formula	method	remark	modulus of elasticity [GPa]
Si₁₁Sb₃₈Te₁₈Se₃₃ glass	ML-r²SCAN+rVV10	a learned potential made the glass	19.1
amorphous Ge7Se59Te29S5	ML-r²SCAN+rVV10	a learned potential made the glass	15.1
amorphous Si43Zn41Hf16 oxide	ML-r²SCAN+rVV10	a learned potential made the glass	86
(In₂O₃)₀.₃₃₃(HfO₂)₀.₄₅(Ta₂O₅)₀.₂₁₇ glass	ML-r²SCAN+rVV10	a learned potential made the glass	114
In₁₅Ge₃₄S₅₁ glass	ML-r²SCAN+rVV10	a learned potential made the glass	39.0
Ca₄₁Nb₂₇Hf₁₄Si₁₈ glass	ML-r²SCAN	a learned potential made the glass; the modulus is about 15% above a fully relaxed glass's	44.1
(Y₂O₃)₀.₃₄₆(ZrO₂)₀.₄₂₆(Al₂O₃)₀.₁₂₅(SiO₂)₀.₁₀₃ glass	ML-r²SCAN+rVV10	a learned potential made the glass	122
amorphous Si71Al21Ba8 oxynitride with 72% N	ML-r²SCAN+rVV10	a learned potential made the glass	171
amorphous Ge44Se26Hf30	ML-r²SCAN+rVV10	a learned potential made the glass	74
(B₂O₃)₀.₅₃(In₂O₃)₀.₄₇ glass	ML-r²SCAN+rVV10	a learned potential made the glass	82
amorphous Mg51Si31Al14B4 oxide	ML-r²SCAN+rVV10	a learned potential made the glass	106
amorphous Cu38Si62	ML-r²SCAN	a learned potential made the glass; the modulus is about 15% above a fully relaxed glass's	99